Surrogate-model predictions

CuAu-I ordered In<sub>0.5</sub>Ga<sub>0.5</sub>As, Ca-Cr pair (Ca<sub>In</sub>–Cr<sub>i</sub>), alloy in an ordered configuration / ML-predicted HSE06 / E<sub>bind</sub> (> 0 is attractive) for Ca<sub>In</sub>′ + Cr<sub>i</sub><sup>•</sup> → (Ca<sub>In</sub>–Cr<sub>i</sub>)<sup>×</sup>: 0.52 eV